Estimated by a model fitted to DFT

* P63/mmc NiSb(0001) on I4/m Ga2Te5(121): ML-predicted r2SCAN+rVV10 (remark: this method failed a lab check: work of separation) work of separation 2.09 J m⁻²
* orthorhombic RuSb2(010)/post-perovskite CaPtO3(011) interface: ML-predicted r2SCAN+rVV10 work of separation 1.89 J m⁻²
* Im-3m K(110) on I4/mmm MoSi2(001): ML-predicted r2SCAN+rVV10 work of separation 1.01 J m⁻²
* AuCu3-type TmIn3(111)/tetragonal Fe2B(211) interface: ML-predicted r2SCAN+rVV10 work of separation 2.59 J m⁻²
* hexagonal TiSe(10-10)/cubic TiC(100) interface: ML-predicted r2SCAN+rVV10 work of separation 0.94 J m⁻²
* hexagonal NiSb(0001)/α-Ta(100) interface: ML-predicted r2SCAN+rVV10 work of separation 4.98 J m⁻²
* hexagonal ScB2(10-11)/hcp Er(10-10) interface: ML-predicted r2SCAN+rVV10 work of separation 2.87 J m⁻²
* Pm-3m ScPt3(100) on F-43m AlAs(100): ML-predicted r2SCAN+rVV10 (remark: this method failed a lab check: work of separation) work of separation 3.45 J m⁻²
* tetragonal FePt(100)/monoclinic In2Ge2O7(110) interface: ML-predicted r2SCAN+rVV10 (remark: this method failed a lab check: work of separation) work of separation 1.99 J m⁻²
* hexagonal LaZn5(0001)/kagome CoSn(0001) interface: ML-predicted r2SCAN+rVV10 work of separation 3.29 J m⁻²
* perovskite KTaO3(110)/rhombohedral RbNdSe2(10-11) interface: ML-predicted r2SCAN+rVV10 work of separation 0.6 J m⁻²
* Pm-3m LaSn3(111) on P-6m2 GaSe(0001): ML-predicted r2SCAN+rVV10 (remark: this method failed a lab check: work of separation) work of separation 0.45 J m⁻²
* I4/mmm OsAl2(110) on Cmmm CdUO4(010): ML-predicted r2SCAN+rVV10 work of separation 1.43 J m⁻²
* hexagonal Mo2GaC(0001)/cubic GaAs(111)A interface: ML-predicted r2SCAN+rVV10 (remark: this method failed a lab check: work of separation) work of separation 2.95 J m⁻²
* hexagonal CaIn2P2(0001)/cubic ZrO2(111) interface: ML-predicted r2SCAN+rVV10 work of separation 0.96 J m⁻²
* cubic BaSnO3(100)/trigonal ThCu2P2(0001) interface: ML-predicted r2SCAN+rVV10 work of separation 1 J m⁻²